{"compound": "a-MgBCaOx (Mg:B:Ca = 66:28:6)", "method": "ML-r2SCAN with HSE06's shift", "remark": "a learned potential made the glass; this method failed a lab check", "estimated Tauc gap [eV]": 5.28}